Values estimated by a neural network for possibly hypothetical materials.

Na2N [Imm2], (101) surface; ML-RPBE; O adsorption energy (RPBE): -0.40 eV
Ni5CuP4 [I-4m2], (103) surface; ML-r2SCAN meta-GGA; DFT-r2SCAN adsorption energy of atomic fluorine: -0.69 eV
GeHf2In2Te2 [P-3m1, No. 164], (01-13) face; an ML model of the study of adsorption in HSE06 (starting from r²SCAN+rVV10's structures); HSE06 adsorption energy of S: -1.37 eV
NiTi2Au intermetallic [P4/mmm, No. 123], (1 0 2) face; an ML model of the study of adsorption in HSE06 (starting from r²SCAN's structures); HSE06 adsorption energy of N: -2.49 eV
Sr2La6Cd2Pd17 intermetallic [Amm2, No. 38], (0 1 0) face; an ML model of the study of adsorption in HSE06+D4 (starting from r²SCAN's structures); HSE06-D4 E_ad of N: 0.18 eV
Hf3AsN2 [Immm], (010) surface; an ML model of the study of adsorption in HSE06 (starting from r²SCAN's structures); HSE06 adsorption energy of N: -0.25 eV
LaRh intermetallic [Pm-3m, No. 221], (1 1 0) face; ML-RPBE; OH adsorption energy using the revised PBE functional of Hammer, Hansen and Nørskov: -1.29 eV
HfRhBi intermetallic [F-43m, No. 216], (1 1 0) face; ML-r2SCAN meta-GGA; r²SCAN adsorption energy of H2O: -0.98 eV